Na2CdAlF7 in P1 was studied in ML-r2SCAN, where its total infrared absorption intensity equals 2610 km/mol.

orthorhombic Zn2PtO4 in Imma was studied in ML-r2SCAN, where its total infrared absorption intensity equals 3496 km/mol.

Within ML-r2SCAN, orthorhombic CsCdNbO4 in Pnma is found to have a total infrared absorption intensity of 4063 km/mol.

Within ML-r2SCAN+U and HSE06, monoclinic CaInCrSnO6 in Pc is found to have a total infrared absorption intensity of 7882 km/mol.

Within ML-r2SCAN, monoclinic Al2GeO5 in C2/c is found to have a total infrared absorption intensity of 6209 km/mol.

cubic TaVRuAl in F-43m was studied in ML-r2SCAN, where its total infrared absorption intensity equals 3711 km/mol.

tetragonal K5S2I in I4/mcm was studied in ML-r2SCAN+rVV10 and r2SCAN, where its total infrared absorption intensity equals 1131 km/mol.

rhombohedral Sr2AlIn3O8 in R3m was studied in ML-r2SCAN, where its total infrared absorption intensity equals 8467 km/mol.